{"formula": "amorphous As40Ge26Se25Te9", "xc": "ML-r2SCAN with HSE06's shift", "remark": "a learned potential made the glass; this method failed a lab check", "predicted Tauc gap [eV]": 0.85}
{"formula": "Na3GaS3", "sg": "C2/c, no. 15", "xc": "ML-r2SCAN", "electronic permittivity": 3.65}